{"compound": "orthorhombic Zr2Se(100)/ilmenite-type CaSnO3(10-14), fit 3", "method": "ML-r²SCAN+rVV10", "remark": "this method failed a lab check", "work of separation [J/m²]": 2.32}
{"compound": "cubic AlP(111)A/hexagonal Ti(0001), fit 2", "method": "ML-r²SCAN+rVV10", "remark": "this method failed a lab check", "work of separation [J/m²]": 3.41}
{"compound": "trigonal Te(10-10)/rutile CoF2(100)", "method": "ML-r²SCAN+rVV10", "remark": "this method failed a lab check", "work of separation [J/m²]": 0.28}
{"compound": "half-Heusler NdPdBi(100)/hexagonal WC(10-10)", "method": "ML-r²SCAN+rVV10", "remark": "this method failed a lab check", "work of separation [J/m²]": 2.35}
{"compound": "cubic LaZn(111)/hexagonal Ba4Ta2O9(0001)", "method": "ML-r²SCAN+rVV10", "remark": "this method failed a lab check", "work of separation [J/m²]": 1.10}
{"compound": "palmierite-type Ba3V2O8(01-15)/hexagonal MoTe2(0001)", "method": "ML-r²SCAN+rVV10", "remark": "this method failed a lab check", "work of separation [J/m²]": 0.36}
{"compound": "hexagonal MoS2(0001)/orthorhombic CuTe(001)", "method": "ML-r²SCAN+rVV10", "remark": "this method failed a lab check", "work of separation [J/m²]": 0.29}
{"compound": "tetragonal SrNb4O6(001)/cubic Ge(111)", "method": "ML-r²SCAN+rVV10", "remark": "this method failed a lab check", "work of separation [J/m²]": 1.27}
{"compound": "Fm-3m Co2FeAl(111) on Fd-3m Ge(111), fit 3", "method": "ML-r²SCAN+rVV10", "remark": "this method failed a lab check", "work of separation [J/m²]": 3.35}
{"compound": "tetragonal Zr3Si(100)/tetragonal MgSiAs2(001)", "method": "ML-r²SCAN+rVV10", "remark": "this method failed a lab check", "work of separation [J/m²]": 3.06}
{"compound": "cubic Cs2PbCl6(110)/trigonal SrMg2N2(0001)", "method": "ML-r²SCAN+rVV10", "remark": "this method failed a lab check", "work of separation [J/m²]": 0.89}
{"compound": "orthorhombic HfSi(210)/tetragonal BaTiO3(100)", "method": "ML-r²SCAN+rVV10", "remark": "this method failed a lab check", "work of separation [J/m²]": 1.81}
{"compound": "rutile RuO2(101)/tetragonal Nb5Se4(110)", "method": "ML-r²SCAN+rVV10", "remark": "this method failed a lab check", "work of separation [J/m²]": 1.67}
{"compound": "orthorhombic BaCl2(100)/cubic LaPd3(110)", "method": "ML-r²SCAN+rVV10", "remark": "this method failed a lab check", "work of separation [J/m²]": 1.02}
{"compound": "hexagonal Ti2InN(0001)/tetragonal CuInS2(110)", "method": "ML-r²SCAN+rVV10", "remark": "this method failed a lab check", "work of separation [J/m²]": 3.21}
{"compound": "tetragonal SnF4(001)/tetragonal NaMgAs(001)", "method": "ML-r²SCAN+rVV10", "remark": "this method failed a lab check", "work of separation [J/m²]": 0.87}